formula & symmetry & theory & static relative permittivity \\
\hline
Bi3BO6 & R-3 & ML-r²SCAN & 31.9 \\
LiGeS2 & P-1, #2 & ML-HSEsol & 14.0 \\
MgZn7S8 & P1, #1 & ML-HSEsol & 8.0 \\
InPSe2S2 & P222, #16 & ML-r²SCAN and r²SCAN+rVV10 & 6.9 \\
Li2Ni3AsO8 & R-3, #148 & ML-r²SCAN+U and HSE06 & 10.7 \\
GdCu3O3 & Pnna, #52 & ML-HSE06 & 12.0 \\
Ba2Sr4Ca6Zn3P10 & I4/mcm, #140 & ML-r²SCAN & 19.8 \\
Sr3CoSnO6 & C2/c, #15 & ML-r²SCAN+U and HSE06 & 13.5 \\
CsBO2 & R-3c & ML-r²SCAN & 6.51 \\
CaP2S6 & R3, #146 & ML-r²SCAN and r²SCAN+rVV10 & 7.2 \\
Sr6Hf3Fe5O18 & P21/c, #14 & ML-HSE06 & 26.7 \\
AcHoH2O2 & R3c, #161 & ML-r²SCAN, with HSE06's ε∞ & 15.9 \\